Crystal; Theory; Valence offset (film less substrate) [eV]
R-3c Cr2O3(0001) on P-3m1 SnSe2(0001); ML-r²SCAN+rVV10 with HSE06 band edges; -0.57
Ca2V2O7(001)/SnO(001) heterostructure; ML-r²SCAN+rVV10 with HSE06 band edges; -3.66
Fm-3m Mg2Ge(110) on Fm-3m K3As(110), fit 2; ML-r²SCAN+rVV10 with HSE06 band edges; 0.92
Bi2MgO6(100)/Ba2HfS4(001) heterostructure; ML-r²SCAN+rVV10 with HSE06 band edges; -1.20